Machine-learning estimates, not calculations

ML-r2SCAN+rVV10 gives Fm-3m NaBr(110) on P21/m TiS3(001) a work of separation of 0.24 J/m². ML-r2SCAN+rVV10 gives a film of VB2 (10-11) (P6/mmm) on LaCu2 (10-10) (P6/mmm) a work of separation of 3.17 J/m². ML-r2SCAN+rVV10 gives a film of Na2Se (110) (Fm-3m) on BiSe2 (100) (C2/m) a work of separation of 0.63 J/m². ML-r2SCAN+rVV10 gives a film of TiGe2 (010) (Fddd) on SiTe2 (0001) (P-3m1) a work of separation of 0.98 J/m².